Compound; Theory; Remark; Work of separation [J/m^2]
I222 Ag2BaSnSe4(100) with a Fm-3m LiBr(100) overlayer; ML-r2SCAN+rVV10; this method failed a lab check; 0.21
FeONi2 (2L); ML-r2SCAN+rVV10; this method failed a lab check; 0.447